ML-r²SCAN shifted to the HSE06 gap gives Zn$_2$BeY$_6$O$_{12}$ (Fmm2) an index of refraction n for 589 nm light of 1.9.
ML-r²SCAN+U shifted to the HSE06 gap predicts that Ba2FeMoO6 (P1) has an index of refraction n for 589 nm light of 2.5.
ML-r²SCAN+U shifted to the HSE06 gap gives AlHoO$_3$ perovskite an index of refraction n for 589 nm light of 1.9.
ML-r²SCAN+rVV10 shifted to the HSE06 gap predicts that ordered Mg$_{0.6}$Zn$_{0.4}$Te (I$\bar{4}$m2) has an index of refraction n for 589 nm light of 2.6.